Estimates, from a fitted model

# ML-estimated band gap [eV]; ML-estimated bulk modulus [GPa]; ML-estimated highest phonon frequency [cm⁻¹]
Ca0.7Ba0.3Sr2RuO5 1.04 113 709
Cd0.94Hg0.06Te 1.25 40.6 153
Fe9Hf3Se19Sn2 0.50 47.1 277
CaCl0.08Br1.92 (P42/mnm, No. 136) 6.61 20.9 221
N4NaReSr2 2.30 70 973
Cs0.04Rb0.96AuI3 (C2/m, No. 12) 1.10 13.2 180
BaCaGaGeN (P21/m) 0.70 54 571
Ca1.03Co0.115Ni0.015Cd0.84S0.04C2O5.96 (R-3, No. 148) 4.03 94 1458